# Surrogate-model predictions for materials that may not exist (not first-principles results)

According to ML-r²SCAN shifted to the HSE06 gap, Ba7RaU16O48 (Pbam) has a direct absorption onset at α = 10 μm⁻¹ of 4.33 eV.